Estimated by a model fitted to DFT

ferroelectric orthorhombic HfO2, Lu on Hf's site next to Sc on Hf's site; estimated HSE06 (remark: shallow levels aren't counted); energy of the 0/-2 transition above the valence band top: 1.13 eV
4H-SiC (P63mc), complex of a F_C substitution and Fe replacing a C atom; estimated HSE06 (remark: shallow levels aren't counted); +2/+1 charge-state transition energy above the VBM: 1.15 eV
wurtzite GaN, O at an interstitial site paired with interstitial N at nearest-neighbour distance; ML-estimated HSE06 (remark: shallow levels aren't counted); 0/-1 charge-state transition energy above the VBM: 2.34 eV